Estimated by a model fitted to DFT

Calculations on P4/mmm CuAu(001) on Pm-3m PrCd(100) with ML-predicted r²SCAN+rVV10 yield an ideal work of separation (W_sep) of 2.99 J/m2.
With ML-predicted r²SCAN+rVV10, we obtain for a Pt₆Si₅(001)/NdMg₂(110) junction an ideal work of separation (W_sep) of 3.29 J/m2.
Calculations on a fcc Co(110)/Pt(111) junction with ML-predicted r²SCAN+rVV10 yield an ideal work of separation (W_sep) of 4.79 J/m2.
Calculations on a Ba₂ZnO₃(001)/PbZrO₃(001) junction with ML-predicted r²SCAN+rVV10 yield an ideal work of separation (W_sep) of 1.71 J/m2.
Calculations on an Al(111)/HfB₂(101̄1) junction with ML-predicted r²SCAN+rVV10 yield an ideal work of separation (W_sep) of 2.63 J/m2.
Calculations on a Cs₂O(0001)/hexagonal BN(0001) junction with ML-predicted r²SCAN+rVV10 yield an ideal work of separation (W_sep) of 0.28 J/m2.
With ML-predicted r²SCAN+rVV10, we obtain for a ZrAl₃(101)/NiAl(110) junction an ideal work of separation (W_sep) of 2.8 J/m2.
With ML-predicted r²SCAN+rVV10, we obtain for a Ca₂SnO₄(101)/Li₂AgSb(110) junction an ideal work of separation (W_sep) of 1.2 J/m2.
Calculations on a Ti₂N(110)/Tc(101̄0) junction with ML-predicted r²SCAN+rVV10 yield an ideal work of separation (W_sep) of 4.85 J/m2.
With ML-predicted r²SCAN+rVV10, we obtain for Pm-3m ThRh3(100) on R-3m Sr2NI(0001) (remark: this method failed a lab check: work of separation) an ideal work of separation (W_sep) of 1.17 J/m2.
Calculations on a LaCu₂(101̄0)/Sb(0001) junction with ML-predicted r²SCAN+rVV10 yield an ideal work of separation (W_sep) of 1.66 J/m2.
With ML-predicted r²SCAN+rVV10, we obtain for a Ni₃B(010)/VTc(110) junction an ideal work of separation (W_sep) of 5.31 J/m2.